Rough figures, taken from calculations and perturbed at random

Ti on Al's site next to Zn on Al's site in alpha-Al2O3 was studied in approximate HSE06, where its +2/+1 charge-state transition energy above the VBM equals 0.23 eV.
Within approximate HSE06, F on O's site next to a vacancy of Si in low quartz (SiO2) is found to have a complex binding energy, F_O(+1) + v_Si(-1) → F_O–v_Si(0) of 4.56 eV.
Within approximate HSE06, Be on Ga's site next to a vacancy of Ga in CuAu-I ordered InGaAs2 (an ordered alloy) (remark: Be_Ga–v_Ga(0) can rearrange into a lower defect; the host may rearrange around Be_Ga–v_Ga(0); Be_Ga–v_Ga can rearrange into a lower defect; v_Ga can rearrange into a lower defect) is found to have a binding energy (positive if they attract) (Be_Ga(-1) + v_Ga(-1) + 2 h⁺ → Be_Ga–v_Ga(0)) of 0.3 eV.
Within approximate HSE06, B in place of one Si atom paired with a Si vacancy in zinc-blende SiGe (an ordered alloy) (remark: B_Si–v_Si can rearrange into a lower defect) is found to have a -1/-2 level, VBM-referenced of 0.89 eV.